Surrogate-model predictions for real and hypothetical materials

Au3SnNiTi4Mg3 in R3 / ML-DFT-r2SCAN / ħω_p 1.53 eV
Mg2AsN3 in Cmc2_1 / ML-DD-r²SCANH / estimated band-gap energy 4.94 eV